Rough figures, taken from calculations and perturbed at random

We ran approximate DFT (r2SCAN) on interstitial vanadium diffusion in germanium (+1 charge state, unpaired electrons: 4) and found that its 3D migration barrier is 0.32 eV. When Se migration by the vacancy mechanism in ZnTe (space group F-43m) (zinc-blende, on Te's site, paired with a vacancy of Te, charge +2) is calculated with approximate DFT (r2SCAN), the 3D migration barrier is 2.04 eV. We ran approximate DFT (r2SCAN) on Ti migration by the interstitial mechanism in LaAlO3 (space group R-3c) (rhombohedral, charge +2) (remark: At the highest saddle the closed shell isn't the lowest electronic state; If the spin changes on the way, to 2 unpaired electrons, the barrier in r2SCAN could be as low as 0.64 eV; If the spin changes on the way, to 2 unpaired electrons, the barrier in HSE06 could be as low as 0.59 eV) and found that its energy barrier for migration along [1 2 -1] is 0.83 eV. We ran approximate DFT (r2SCAN) on interstitial calcium (Ca_{i}) diffusion in bulk 2H-molybdenum disulfide (+2 charge state) (remark: r2SCAN's barrier changed by -0.28 eV from the smaller supercell to the larger, so it may not be converged in the cell's size) and found that its (0 0 1) in-plane migration barrier is 1.51 eV.